Rough figures, taken from calculations and perturbed at random

monoclinic HfO2 (P21/c), interstitial H next to interstitial H by approximate HSE06 -> binding energy (positive if they attract) (H_i(-1) + H_i(+1) → H_i–H_i(0)) 0.68 eV
4H-silicon carbide, complex formed by Mg at the Si position and a vacant Si site by approximate HSE06 (remark: Mg_Si–v_Si(-4) may not be converged; Mg_Si–v_Si can rearrange into a lower defect; v_Si can rearrange into a lower defect) -> binding energy (positive if they attract) (Mg_Si(-2) + v_Si(-2) → Mg_Si–v_Si(-4)) -1.53 eV